Task: estimate the ML-r2SCAN+rVV10 result for a PtSb (10-10)/Cu3NbSe4 (110) stack, coincidence cell 2 (remark: this method failed a lab check).
Answer: work of separation 0.7 J/m²

Q: What does ML-r2SCAN+rVV10 give for an InGaP2 (100) [zincblende (110)]/BaZnF4 (010) stack (remark: this method failed a lab check)?
A: The work of separation is 0.6 J/m².

Q: What does ML-r2SCAN+rVV10 give for a CaTe (100)/InN (11-20) stack (remark: this method failed a lab check)?
A: The work of separation is 1.0 J/m².

Task: estimate the ML-r2SCAN+rVV10 result for an YAg (110)/AlAs (110) stack (remark: this method failed a lab check).
Answer: work of separation 1.9 J/m²

Task: estimate the ML-r2SCAN+rVV10 result for a ZrNi3 (0001)/Mg3Nb6O11 (10-10) stack (remark: this method failed a lab check).
Answer: work of separation 2.6 J/m²

Task: estimate the ML-r2SCAN+rVV10 result for Fm-3m SrO(100) on P4/nmm LaCuOS(102) (remark: this method failed a lab check).
Answer: work of separation 0.9 J/m²

Task: estimate the ML-r2SCAN+rVV10 result for a ScAlO3 (100)/HfS3 (001) stack (remark: this method failed a lab check).
Answer: work of separation 0.4 J/m²

Q: What does ML-r2SCAN+rVV10 give for a Sr2TiO4 (001)/LaBr3 (11-20) stack (remark: this method failed a lab check)?
A: The work of separation is 0.2 J/m².